compound; method; remark; electron barrier [eV]
a-Nb0.9Zr0.1O2.45 on a Si substrate; ML-r2SCAN with hybrid band edges; "a learned potential made the glass; this method failed a lab check"; 0.22
a-Hf0.9Si0.1O2 on a 4H-SiC substrate; ML-r2SCAN with hybrid band edges; "a learned potential made the glass; this method failed a lab check"; 1.08
a-Hf0.8Mg0.2O1.1N0.47 on a GaN substrate; ML-r2SCAN with hybrid band edges; "a learned potential made the glass; this method failed a lab check"; 1.16
amorphous Ti0.7Ga0.3O1.85 on SiGe3; ML-r2SCAN with hybrid band edges; "a learned potential made the glass; this method failed a lab check"; 0.91
a-Sc0.6La0.4O1.5 on a ML WS2 substrate; ML-r2SCAN with hybrid band edges; "a learned potential made the glass; this method failed a lab check"; 3.17
amorphous In0.5Sm0.5O1.09N0.27 on Si; ML-r2SCAN with hybrid band edges; "a learned potential made the glass; this method failed a lab check; 4f levels left out"; -0.18
amorphous Ta2Ti2O9 on GaN; ML-r2SCAN with hybrid band edges; "a learned potential made the glass; this method failed a lab check"; 0.92
amorphous La0.9Sc0.1O1.5 on InGaAs2; ML-r2SCAN with hybrid band edges; "a learned potential made the glass; this method failed a lab check"; 2.76
a-Ti0.8Hf0.2O2 on an InP substrate; ML-r2SCAN with hybrid band edges; "a learned potential made the glass; this method failed a lab check"; 1.36
amorphous Al0.9Zr0.1O1.33N0.15 on GaP; ML-r2SCAN with hybrid band edges; "a learned potential made the glass; this method failed a lab check"; 1.69
a-Ta2Se5 on a 4H-SiC substrate; ML-r2SCAN with hybrid band edges; "a learned potential made the glass; this method failed a lab check"; 0.43
a-Zn0.8Hf0.2O1.2 on a ML MoTe2 substrate; ML-r2SCAN with hybrid band edges; "a learned potential made the glass; this method failed a lab check"; 0.58
a-LaO1.09P0.27 on a ML MoTe2 substrate; ML-r2SCAN with hybrid band edges; "a learned potential made the glass; this method failed a lab check"; 2.49
a-Hf0.6Sc0.4O1.8 on a 4H-SiC substrate; ML-r2SCAN with hybrid band edges; "a learned potential made the glass; this method failed a lab check"; 0.77
a-Nb0.8Ca0.2O2.2 on a 4H-SiC substrate; ML-r2SCAN with hybrid band edges; "a learned potential made the glass; this method failed a lab check"; -0.21
a-ScNdO3 on a 4H-SiC substrate; ML-r2SCAN with hybrid band edges; "a learned potential made the glass; this method failed a lab check; 4f levels left out"; 0.22
a-Co0.9Zr0.1O1.55 on a ML WSe2 substrate; ML-r2SCAN with hybrid band edges; "a learned potential made the glass; this method failed a lab check"; 0.08
a-Mg2Sc2O5 on a SiGe substrate; ML-r2SCAN with hybrid band edges; "a learned potential made the glass; this method failed a lab check"; 2.14
a-Ta0.8La0.2O2.3 on a GaN substrate; ML-r2SCAN with hybrid band edges; "a learned potential made the glass; this method failed a lab check"; 1.47
amorphous Pr2O3 on InP; ML-r2SCAN with hybrid band edges; "a learned potential made the glass; this method failed a lab check; 4f levels left out"; 2.25
amorphous Al2O3 on Ga2AsSb; ML-r2SCAN with hybrid band edges; "a learned potential made the glass; this method failed a lab check"; 2.62
a-Tb0.9Hf0.1O1.13N0.28 on a 4H-SiC substrate; ML-r2SCAN with hybrid band edges; "a learned potential made the glass; this method failed a lab check; 4f levels left out"; -0.17
a-GaLuO3 on a GaN substrate; ML-r2SCAN with hybrid band edges; "a learned potential made the glass; this method failed a lab check"; 0.92
amorphous Hf0.8Mg0.2O1.1N0.47 on 4H-SiC; ML-r2SCAN with hybrid band edges; "a learned potential made the glass; this method failed a lab check"; 0.22